Values estimated by a neural network (not first-principles results):

V4Zn3Re2WO18 [P42/mnm]
functional: ML-hybrid DFT (HSE06)
predicted energy gap: 1.2 eV

RaNi<sub>2</sub>Sc<sub>8</sub>O<sub>15</sub> [Cmc2<sub>1</sub>]
functional: ML-hybrid DFT (HSE06)
predicted energy gap: 4.6 eV

MnCo<sub>2</sub>Ni<sub>9</sub> [P4/mmm]
functional: ML-hybrid DFT (HSE06)
predicted energy gap: 0.0 eV

Na<sub>8</sub>CaTi<sub>12</sub>SnO<sub>30</sub> [Cmc2<sub>1</sub>]
functional: ML-hybrid DFT (HSE06)
predicted energy gap: 3.2 eV

Al<sub>2</sub>Cd<sub>6</sub>GaAg<sub>3</sub>Te<sub>12</sub> [Pnnm]
functional: ML-G0W0 with spin-orbit coupling
predicted energy gap: 1.5 eV

BeCdSi<sub>2</sub>P<sub>4</sub> [I-42m]
functional: ML-evGW0
predicted energy gap: 1.7 eV

C2H6AlCl3Se [Pbcm]
functional: ML-hybrid DFT (HSE06)
predicted energy gap: 6.0 eV

LaY5In4GeAu5 [Pc]
functional: ML-hybrid DFT (HSE06)
predicted energy gap: 0.0 eV

Pr<sub>2</sub>MoB<sub>2</sub>O<sub>9</sub> [Cm]
functional: ML-hybrid DFT (HSE06)
remark: 4f levels left out
predicted energy gap: 4.7 eV

ZnAl<sub>3</sub>O<sub>5</sub> [C2/m]
functional: ML-DD-r²SCANH with spin-orbit coupling
predicted energy gap: 4.1 eV

Tl4Fe3F10 [Cmce]
functional: ML-hybrid DFT (HSE06)
predicted energy gap: 2.7 eV

Sc3InSbAs3 [Pm-3m]
functional: ML-hybrid DFT (HSE06)
predicted energy gap: 0.0 eV